Task: estimate the ML-r2SCAN result for SrBiB2O6 (space group C2/c).
Answer: ρ0λ product 51.3 ×10⁻¹⁶ Ω m²